Machine-learning estimates, not calculations

compound  space group  case  functional  remark  result
c-silicon  -  pair made of a boron substitutional and a silver substitutional  ML-DFT-HSE06  -  association energy for (Ag_Si-B_Si) (q = +1) from Ag_Si (q = +1) + B_Si (q = -1) + h⁺ (positive if bound) 0.73 eV
m-zirconium dioxide  -  pair made of a substitutional tungsten impurity at the zirconium site and a substitutional lanthanum impurity at the zirconium site  ML-predicted DFT-HSE06  shallow levels aren't counted  charge-state transition level (0/−) under the CBM 1.47 eV
aluminum oxide  C2/m  diffusion of interstitial antimony, θ-phase, +1 charge state  estimated DFT-r2SCAN  -  migration barrier 0.53 eV
magnesium oxide  Fm-3m  diffusion of interstitial boron, rock-salt, +1 charge state  surrogate DFT-r2SCAN  -  migration barrier 1.84 eV
cadmium telluride  F-43m  diffusion of interstitial indium, zinc-blende, +1 charge state  estimated DFT-r2SCAN  -  migration barrier 0.87 eV
hafnon (hafnium silicate)  -  pair made of a substitutional nitrogen impurity at the oxygen site and a substitutional gallium impurity at the silicon site  ML-estimated DFT-HSE06  shallow levels aren't counted  charge-state transition level (3+/+) referenced to the VBM 1.55 eV
wurtzite aluminum nitride  P63mc  pair made of hydrogen in an interstitial position and chlorine in an interstitial position  ML-DFT-HSE06  -  association energy for (Cl_i-H_i) (q = +2) from Cl_i (q = +1) + H_i (q = +1) (positive if bound) -0.04 eV
bromellite (beryllium oxide)  -  pair made of potassium in an interstitial position and a substitutional arsenic impurity at the oxygen site  ML-predicted DFT-HSE06  -  association energy for Fermi level at the valence band maximum (positive if bound) -1.32 eV
monoclinic gallium(III) oxide  -  pair made of a substitutional phosphorus impurity at the oxygen site and a substitutional iodine impurity at the oxygen site  ML-predicted DFT-HSE06  -  association energy for Fermi level at the conduction band minimum (positive if bound) 0.61 eV
wurtzite gallium nitride  -  pair made of manganese in an interstitial position and a substitutional beryllium impurity at the gallium site  ML-estimated DFT-HSE06  shallow levels aren't counted  charge-state transition level (0/−) referenced to the VBM 3.11 eV
4H-SiC  P63mc  Fe on C's site next to Re on Si's site  surrogate DFT-HSE06  shallow levels aren't counted  charge-state transition level (3+/2+) referenced to the VBM 0.4 eV
diamond-cubic Ge  Fd-3m  Sn on Ge's site next to interstitial F  surrogate DFT-HSE06  -  association energy for (Sn_Ge-F_i) (q = -1) from Sn_Ge (q = 0) + F_i (q = -1) (positive if bound) -0.01 eV
zinc sulphide  F-43m  diffusion of interstitial tungsten, zinc-blende, +2 charge state  ML-predicted DFT-r2SCAN  -  migration barrier 1.15 eV
wurtzite zinc oxide  P63mc  pair made of vanadium in an interstitial position and a vacancy on the oxygen sublattice  estimated DFT-HSE06  -  association energy for Fermi level in the middle of the gap (positive if bound) -0.28 eV
anatase TiO2  I41/amd  Zn on Ti's site next to interstitial F  ML-DFT-HSE06  -  association energy for Fermi level at the conduction band minimum (positive if bound) 0.07 eV
indium(III) oxide  Ia-3  diffusion of the Sr_In-V_In complex, bixbyite, -4 charge state  ML-estimated DFT-r2SCAN  -  migration barrier 2.29 eV